Estimates only: a machine-learned model predicted what each named method would give, and no value below is a calculation or measurement. Some random noise has been added.

For the interfacial segregation energy (energy at the preferred interface site, taking the semiconductor interior as zero) for a single Zn atom replacing Ge placed at the Gd5Si3-on-Ge(111) interface (remark: an idealized interface), the estimated r2SCAN value is -0.9 eV.
The entry for a single H interstitial at the Si(001) face beneath a layer of NbPtSi (remark: an idealized interface) records the estimated r2SCAN segregation energy (final minus initial energy as the dopant leaves the semiconductor interior for the best interface site) as about -0.4 eV.
The estimated r2SCAN value of the best-site segregation energy (interface minus semiconductor interior) for the Hf_i defect at the boundary between SiGe(110) and a film of ErAu (relaxed from COD 1510124) (remark: an idealized interface) is -2.8 eV.
With estimated r2SCAN, the interfacial segregation energy (energy at the preferred interface site, taking the semiconductor interior as zero) for Sb at a site normally held by Si at the interface that Si(001) forms with amorphous Zr0.9Y0.1O1.95 (remark: an idealized interface; a learned potential made the glass) is -0.4 eV.
The entry for the MoSi2/Ge(001) interface with the Sb_Ge substitutional defect (remark: an idealized interface) records the estimated r2SCAN segregation energy (final minus initial energy as the dopant leaves the semiconductor interior for the best interface site) as -1.08 eV.
Estimated r2SCAN | substitutional C on the Si site at the Hf2Cu/Si(001) interface (remark: an idealized interface) | interfacial segregation energy (energy at the preferred interface site, taking the semiconductor interior as zero) | -1.0 eV
If you need the bulk-to-interface transfer energy (dopant energy at the best interface site minus that in the semiconductor) for the YIr/Si(001) interface with the Nb interstitial (remark: an idealized interface), estimated r2SCAN gives -1.48 eV.
[estimated r2SCAN] The energy of segregation (dopant at the optimal interface site minus dopant in the semiconductor) for P substituting for Si at an interface site in the amorphous Hf0.5Zr0.5O1.45N0.36/Si(001) stack (remark: an idealized interface; a learned potential made the glass) is about -1.33 eV.
Estimated r2SCAN puts the interfacial segregation energy (energy at the preferred interface site, taking the semiconductor interior as zero) for one O atom in an interstitial position placed at the amorphous Hf0.7Al0.3O1.59N0.18-on-SiGe(001) interface (remark: an idealized interface; a learned potential made the glass) at -0.5 eV.
Density functional theory with estimated r2SCAN puts the dopant segregation energy for the ZrC (rock salt)/Si(110) heterointerface hosting a substitutional Te atom (remark: an idealized interface) at -1.56 eV.
In the case of Pt at an interstitial site at the interface between amorphous Al2Si2O7 and Ge(001) (remark: an idealized interface; a learned potential made the glass), the segregation energy per atom (most stable interface position minus a position inside the semiconductor) from estimated r2SCAN is -1.35 eV.
For interstitial Ta at the boundary between Si(001) and a film of amorphous Nb2O5 (remark: an idealized interface; a learned potential made the glass), the best-site segregation energy (interface minus semiconductor interior) at the estimated r2SCAN level of theory is -1.4 eV.
Estimated r2SCAN predicts the dopant segregation energy (positive if the dopant prefers the semiconductor interior to every interface site) for interstitial Al at an interface site in the Gd3Si5/SiGe(001) stack (remark: an idealized interface) to be -3.5 eV.
Property: segregation energy (dopant energy at the best interface site minus that inside the semiconductor); system: Sb at a site normally held by Ge located at the Ge(001)/Tl boundary (remark: an idealized interface); estimated r2SCAN value: -1.3 eV.
For an interface between La (fcc) and Si(110) containing Be substituting for Si (remark: an idealized interface), the estimated r2SCAN best-site segregation energy is -1.9 eV.
